formula  symmetry  functional  m$_{h}$* [m₀]
Cd3ClF5  P-3  ML-r2SCAN+rVV10  4.0
CuAlSn$_{2}$P$_{4}$  I$\bar{4}$  ML-r2SCAN+rVV10  0.48
Cs$_{5}$Rb$_{2}$Na$_{3}$Zn$_{5}$S$_{10}$  Pmn2$_{1}$  ML-r2SCAN  3.4
Ga$_{2}$Si$_{2}$O$_{7}$  P2$_{1}$/c  ML-r2SCAN+U  4.6
CoSb$_{2}$O$_{3}$Br$_{2}$  P$\bar{1}$  ML-r2SCAN+U  2.64
Ra4Ba4PtHf7O24  P-3m1  ML-r2SCAN+rVV10  3.4
SmZnAsO  P4/nmm  ML-r2SCAN  0.41
La$_{4}$ZrVBN$_{8}$  Cmc2$_{1}$  ML-r2SCAN  1.62
Rb$_{2}$CrCl$_{5}$  P4/mmm  ML-r2SCAN+U+rVV10  2.56
Ac$_{8}$SiSb$_{8}$Pb$_{7}$O$_{48}$  P$\bar{3}$1c  ML-r2SCAN  5.7
C$_{13}$H$_{15}$O$_{4}$P  P2$_{1}$  ML-r2SCAN+rVV10  10.2
Be$_{2}$PbW$_{3}$SeO$_{11}$  C2  ML-r2SCAN  2.54
K2Nb2P2S11  P21/m  ML-r2SCAN+rVV10  3.9
cubic Ag3BiAl4O12  #204  ML-r2SCAN  2.12
NdBr2Cl  Pm  ML-r2SCAN+rVV10  1.53
Rb4Mn3F10  I4/mmm  ML-r2SCAN+U  32.2
K$_{3}$BeH$_{5}$  I4/mcm  ML-r2SCAN  1.55
ordered Sr$_{0.5}$Ca$_{0.5}$O  Cmcm  ML-r2SCAN  1.50
BaBeBr$_{4}$  Pnna  ML-r2SCAN+rVV10  3.12
Ba$_{3}$Zn$_{2}$Sc$_{2}$P$_{2}$O$_{5}$  I4/mmm  ML-r2SCAN  0.60
Al$_{2}$Sn$_{2}$S$_{5}$  R3  ML-r2SCAN+rVV10  1.14
KBeP  Pnma  ML-r2SCAN  0.80
SrCuNiF$_{7}$  C2  ML-r2SCAN+U  15.7
Ca$_{4}$Fe$_{3}$CoSi$_{8}$O$_{24}$  P2  ML-r2SCAN+U  39